Rough figures, taken from calculations and perturbed at random

Within approximate HSE06, a boron–boron defect pair (B_C–B_C) in 3C-SiC is found to have a binding energy Eb (positive = bound) for neutral pair from neutral constituents of 1.04 eV.